Output of a DFT surrogate (not first-principles results)

Rb-Sn-Bi compound RbSnBi (I-42d), temperature: 300
functional: ML-DFT (r2SCAN)
isotopically pure average lattice thermal conductivity at room temperature (r2SCAN, BTE): 0.27 W/(m K)